Machine-learning estimates, not calculations

1. m-HfO2, complex of Sn occupying one Hf site and a single N interstitial at nearest-neighbour separation: estimated HSE06 binding energy (positive if they attract) (Sn_Hf(0) + N_i(-1) → Sn_Hf–N_i(-1)) 0.22 eV
2. α-Al2O3, hydrogen atom at an interstitial site beside substitutional sulfur on the oxygen sublattice: ML-predicted HSE06 binding energy when E_F lies at mid-gap 0.7 eV